# ML estimates for real and hypothetical materials (not first-principles results)

Bi4Rh6Sr in P-6m2, No. 187 | ML-r2SCAN | width of the energy range where the principal components of Re ε differ in sign: 0.000 eV